Estimates for ideal, clean interfaces

Formula & Theory & Remark & Ideal work of separation [J/m^2] \\
\hline
Fm-3m NdTe (100) with a R-3m PtCoO2 (11-20) overlayer & surrogate r2SCAN+rVV10 & - & 2.56 \\
Fd-3m TiW (100) [bcc (100)] with a P63/mmc Ru (0001) overlayer & surrogate r2SCAN+rVV10 & - & 5.09 \\
P63/mmc V2AlC (0001) with a Pnma NiSi (001) overlayer & surrogate r2SCAN+rVV10 & - & 4.37 \\
Pm-3m HfRu (110) with a Cmcm Hf3AlN (001) overlayer & surrogate r2SCAN+rVV10 & - & 3.62 \\
P63/mmc Hf (0001) with a Fm-3m PrH2 (111) overlayer & surrogate r2SCAN+rVV10 & - & 2.24 \\
Fm-3m NaI (110) with an I41/amd Sn (101) overlayer & surrogate r2SCAN+rVV10 & this method failed a lab check: work of separation & 0.29 \\
P-3m1 Hf2N2S (01-11) with a Fm-3m KF (100) overlayer & surrogate r2SCAN+rVV10 & - & 0.54 \\
I4/mmm TiAl3 (112) with a Fm-3m Pd (110) overlayer & surrogate r2SCAN+rVV10 & - & 4.29 \\
R-3m SrNiF6 (11-20) with a Pmmn Cu3Ge (001) overlayer & surrogate r2SCAN+rVV10 & this method failed a lab check: work of separation & 1.59 \\
I4/mmm WSi2(001) on P213 CoSi(110) & surrogate r2SCAN+rVV10 & - & 3.06 \\
I41/a SrWO4 (001) with an Im-3m Nb (110) overlayer & surrogate r2SCAN+rVV10 & this method failed a lab check: work of separation & 1.62 \\
P63/mmc SrCuAs (10-10) with a P63/mmc Tm (0001) overlayer & surrogate r2SCAN+rVV10 & this method failed a lab check: work of separation & 2.06 \\
F-43m AlAs(110) on R-3m CdCN2(11-20) & surrogate r2SCAN+rVV10 & - & 1.42 \\
Pnma LaScO3 (001) with a P4/mmm MnGa (001) overlayer & surrogate r2SCAN+rVV10 & this method failed a lab check: work of separation & 1.73 \\
I4/mmm TaNi2(112) on I-42d CuInTe2(001) & surrogate r2SCAN+rVV10 & this method failed a lab check: work of separation & 3.1 \\
Immm LiC(101) on Pmn21 Cu2MgSiSe4(010) & surrogate r2SCAN+rVV10 & - & 0.34 \\
Pmmn RuB2 (110) with an Im-3m Nb (100) overlayer & surrogate r2SCAN+rVV10 & - & 4.74 \\
R-3m Bi2Te2S (0001) with a P4/nmm HfSiS (001) overlayer & surrogate r2SCAN+rVV10 & this method failed a lab check: work of separation & 0.34 \\
Fm-3m NdN (100) with an I4mm Pb2ZrTiO6 (110) [perovskite (100)] overlayer & surrogate r2SCAN+rVV10 & - & 1.69 \\
C2/m CuAl (11-2) with a P63/mcm Y5Si3 (10-10) overlayer & surrogate r2SCAN+rVV10 & - & 2.95 \\
Pm-3m CuAu3 (110) with an I4/mcm Fe2B (101) overlayer & surrogate r2SCAN+rVV10 & - & 3.15 \\
Pnnm RuP2 (010) with a P63/mmc MgMoN2 (10-10) overlayer & surrogate r2SCAN+rVV10 & - & 1.98 \\
I4/mcm Ir3Si (101) with a Pnma NiSi (001) overlayer & surrogate r2SCAN+rVV10 & - & 4.35 \\
Ibam Ba2ZnSb2(110) on Fm-3m AgBr(111) & surrogate r2SCAN+rVV10 & - & 1.01 \\